ML estimates for materials that may not exist (not first-principles results):

* MgVO$_2$ (magnesium vanadium oxide) [Fd$\bar{3}$m, no. 227], at 300 K: ML-r2SCAN+U 50% thermal conductivity accumulation frequency 101 cm^-1